Surrogate-model predictions for real and hypothetical materials (not calculations).

Crystal & Space group & System & Functional & Remark & Ionization potential [eV] \\
\hline
DyAc$_2$O$_4$Cl & P4/mmm & (111) surface plane & ML-r2SCAN meta-GGA & 4f levels left out & 4.96 \\
SeSiS$_3$ & P2$_1$/c & (100) surface plane & ML-r2SCAN meta-GGA & - & 6.21 \\
YAsTe & Pnma & (111) surface plane & ML-r2SCAN+rVV10 & - & 4.54 \\
LiNbO3-type NiTiO$_3$ & - & (10-14) surface plane & ML-r2SCAN meta-GGA & - & 6.39 \\
Li$_2$GeTe$_3$ & Pnma & (010) surface plane & ML-r2SCAN meta-GGA & - & 5.13 \\
AcF3 & P63/mmc & (10-10) surface & ML-r2SCAN meta-GGA & - & 8.32 \\
Be$_5$SiC$_2$N$_2$ & Pmmn & (100) surface plane & ML-r2SCAN meta-GGA & - & 3.85 \\
K$_4$Bi$_2$O$_5$ & Cmcm & (021) surface plane & ML-r2SCAN+rVV10 & - & 3.72 \\